Properties predicted by machine learning for possibly hypothetical materials

Zr₂₅.₄Pb₁₁.₉O₆₂.₇ glass | ML-r2SCAN with HSE06's shift (remark: a learned potential made the glass; this method failed a lab check) | estimated optical band gap (Tauc): 3.61 eV
SnLi₂SrSe₄ [P6₃cm, #185] | ML-r2SCAN and r2SCAN+rVV10 | static dielectric constant ε_0: 9.7